Estimates, from a fitted model

Columns: ML-estimated elastic constant C33 [GPa]; ML-estimated thermal conductivity k [W/(m K)]; ML-estimated Debye temperature Θ_D [K]; ML-estimated formation enthalpy [eV/atom]; ML-estimated shear modulus [GPa]
Cs₂SrAg₂N₂O₆: 48 0.62 190 -1.06 12.1
Gd2Cd (I4/mmm): 70 9 181 -0.27 23.0
Pd₀.₂C₀.₈O: 37 4.1 218 -0.80 7.1
SnC: 240 160 465 0.49 97
Tl₃SbSe₃: 30 0.32 107 -0.35 6.4
GeC: 410 536 741 0.12 164
Sr(HO)₂ (P-3m1): 35 8 335 -2.01 19.4
Nb0.9Ru0.1P: 330 9 508 -0.98 109
Gd₂S₀.₂₅Se₀.₇₅O₂: 180 3.5 337 -3.49 58
Al3Ni: 200 46 530 -0.41 66
Cu₇Se₄: 110 2.8 214 -0.19 18.6
ScSeF: 110 4.8 336 -2.92 36.8
SrFeMo2O8: 90 1.9 327 -2.22 27.1
Be₂O₄Te: 170 3.4 430 -2.22 39.1
Ca₀.₉₉Zr₀.₀₁O: 220 20 648 -3.31 80
Sc₀.₀₃Ti₀.₉₇B₁.₉₇: 440 100 1204 -1.10 257